Formula  Space group  System  Functional  Remark  (+1/0) defect level above the top of the valence band [eV]
PtZnBa3O6  R-3c  O vacancy (V_O)  ML-DD-RSH-CAM  further charges may be stable  2.13
Sr3SiAs4  Pnma  substitutional O impurity at the As site (O_As)  ML-r²SCAN+rVV10 with HSE06 band edges  further charges may be stable  1.05
Ca3BN3  P4/mmm  substitutional S impurity at the N site (S_N)  ML-r²SCAN with HSE06 band edges  further charges may be stable  1.26
AgYTe2  P-42_1m  substitutional Sr impurity at the Ag site (Sr_Ag)  ML-HSE06  further charges may be stable  1.44
Rb3CdIn2Sb3As2  P31  Sb on In's site  ML-DD-RSH-CAM  further charges may be stable  0.46
Sn10B4TeF32  P-3m1  interstitial H atom (H_i)  ML-DD-RSH-CAM  further charges may be stable  3.16
Pb2BO3Br  P321  substitutional S impurity at the Br site (S_Br)  ML-HSE06  further charges may be stable  0.98
Sr7Hf(BO3)6  R-3  F on O's site  ML-DD-RSH-CAM  further charges may be stable  6.53
Sr7Zr(BO3)6  R-3  F on O's site  ML-r²SCAN with HSE06 band edges  further charges may be stable  4.52
MoZn3N4  Pmn2_1  Mo on the Zn site (Mo_Zn)  ML-r²SCAN with HSE06 band edges  further charges may be stable  2.55
orthorhombic dicalcium stannide  -  interstitial Sb atom (Sb_i)  ML-HSE06  further charges may be stable  0.09
Y2OS2  P2_1/c  substitutional Bi impurity at the S site (Bi_S)  ML-HSE06  further charges may be stable  1.58
Sc2Ba2Se5  Ima2  substitutional La impurity at the Ba site (La_Ba)  ML-HSE06  further charges may be stable  1.96
Li4Cu2AsP  Pmn21  interstitial P  ML-HSE06  further charges may be stable  0.21
Ag2V4O11  C2/m  Mo on V's site  ML-r²SCAN with HSE06 band edges  further charges may be stable  1.84
MoZnPb2O6  Imm2  interstitial Mo (Mo_i)  ML-DD-RSH-CAM  further charges may be stable  3.40